Q: What does ML-DFT (r2SCAN) give for CoAg11V12F72 (C2/m)?
A: The predicted E_gap is 0.00 eV.